Estimated by a model fitted to DFT

- monoclinic HfO2, Ag on Hf's site next to Si on Hf's site: estimated HSE06 (remark: shallow levels aren't counted) depth of the -1/-2 level below the CBM 3.9 eV
- wurtzite GaN (P63mc), complex of Sn occupying one Ga site and Na on the Ga sublattice at nearest-neighbour separation: estimated HSE06 complex binding energy for total charge 0 0.6 eV
- hafnon (HfSiO4), complex of one Be atom in place of a host Hf atom and Al on the Si sublattice at nearest-neighbour separation: ML-estimated HSE06 binding energy (positive if they attract) (Al_Si(0) + Be_Hf(+1) → Al_Si–Be_Hf(+1)) 1.27 eV
- diamond cubic Si, extra Co atom between lattice sites adjacent to N at a site normally held by Si: surrogate HSE06 neutral complex dissociation energy 1.74 eV
- zinc-blende GaP (F-43m), P_Ga-O_i complex: estimated HSE06 energy released by the reaction P_Ga(0) + O_i(0) → P_Ga–O_i(0) 0.77 eV
- rutile SnO2, La_Sn-P_Sn complex: ML-HSE06 charge-conserving binding energy for La_Sn(-1) + P_Sn(+1) → La_Sn–P_Sn(0) 1.02 eV
- Si2N2O (Cmc21), chlorine in place of one oxygen atom next to substitutional scandium on the silicon sublattice: surrogate HSE06 neutral binding energy 5.56 eV
- 4H-SiC, nearest-neighbour configuration of the Co_i defect and B occupying one Si site: ML-estimated HSE06 binding energy with the Fermi level at mid-gap 1.43 eV